Surrogate-model predictions

K(110) bonded to TaN(101̄1) (ε-TaN structure)
functional: ML-r2SCAN+rVV10
remark: this method has passed no lab check, and failed one on pairs that react
work of separation (WoS): 1.14 J m⁻²